# Machine-learning estimates

At the ML-r2SCAN level, BaSrZr2Sn6O18 in P2_1 shows a longitudinal g_max of 16 mV m/N.

At the ML-r²SCAN+rVV10 and HSE06 level, AgVAs2S6 in P1 shows a longitudinal g_max of 102 mV m/N.

At the ML-r²SCAN+rVV10 and HSE06 level, AgVP2S6 in P1 shows a longitudinal g_max of 39 mV m/N.

At the ML-r²SCAN+U and HSE06 level, FeGa2(AsO4)3 in C2 shows a longitudinal g_max of 112 mV m/N.

According to ML-r2SCAN, PtGeTe in P213 has a longitudinal g_max of 6 mV m/N.

At the ML-r2SCAN level, Ba3Ta6Si4O26 in P-62m shows a longitudinal g_max of 21 mV m/N.

According to ML-r2SCAN, La3CrO6 in Cmc2_1 has a longitudinal g_max of 11 mV m/N.

At the ML-r2SCAN level, Lu2AsN in I-42d shows a longitudinal g_max of 32 mV m/N.

At the ML-r²SCAN+U and HSE06 level, Bi12MnO20 in I23 shows a longitudinal g_max of 82 mV m/N.

At the ML-r2SCAN level, Mg3In2S6 in R3 shows a longitudinal g_max of 117 mV m/N.

According to ML-r2SCAN, LiV3O8 in Cm has a longitudinal g_max of 129 mV m/N.

According to ML-r2SCAN, Sc9In5Sb2O26 in Amm2 has a longitudinal g_max of 33 mV m/N.

At the ML-r²SCAN+rVV10 and r²SCAN level, BiIn3Se6 in Cm shows a longitudinal g_max of 137 mV m/N.

According to ML-r2SCAN, BiTiVO6 in P312 has a longitudinal g_max of 14 mV m/N.

At the ML-r2SCAN level, Li2Ga2BH3O7 in I-4 shows a longitudinal g_max of 76 mV m/N.

At the ML-r²SCAN+rVV10 and r²SCAN level, Cd4TeS3 in Cmc2_1 shows a longitudinal g_max of 88 mV m/N.

According to ML-r2SCAN, Na3O(CO2) in I4cm has a longitudinal g_max of 81 mV m/N.

According to ML-r2SCAN, BaLa2B2O7 in R32 has a longitudinal g_max of 24 mV m/N.

According to ML-r2SCAN, CaZn(PO4)F in Cc has a longitudinal g_max of 77 mV m/N.

At the ML-r2SCAN level, LiP3O8 in Cm shows a longitudinal g_max of 132 mV m/N.

According to ML-r²SCAN and HSE06, CoYCr4S8 in F-43m has a longitudinal g_max of 28 mV m/N.

According to ML-r²SCAN+rVV10 and r²SCAN, AlTeBi in P-62m has a longitudinal g_max of 51 mV m/N.

At the ML-r2SCAN level, Y3NbO7 in C2221 shows a longitudinal g_max of 5 mV m/N.

According to ML-r2SCAN, Be2SnGeN4 in Pmn21 has a longitudinal g_max of 23 mV m/N.